Estimated by a model fitted to DFT

formula  system  method  remark  transition level above valence band (+1/0) [eV]
4H-SiC  C on the Si site paired with the vanadium interstitial  surrogate HSE06 hybrid DFT  shallow levels aren't counted  2.28